{"formula": "amorphous SiO2/HfO2 with an oxide layer of 75% P and 25% Po", "xc": "ML-r2SCAN", "remark": "a learned potential made the glass; this method failed a lab check; the HfO2 is largely crystalline", "Vt shift [V]": -1.000}
{"formula": "HfZr2N", "sg": "R-3m", "case": "neutral Zr vacancy, Zr-rich", "xc": "ML-r2SCAN", "E_form [eV]": 3.38}
{"formula": "monolayer GaTe/TaN (110) interface", "xc": "ML-r2SCAN+rVV10 with HSE06 band edges", "remark": "this method failed a lab check", "n-type SBH [eV]": 0.66}
{"formula": "Pd (001) coating on NiGe (011) (MnP structure)", "xc": "ML-r2SCAN+rVV10", "remark": "this method failed a lab check", "W_sep [J/m2]": 3.39}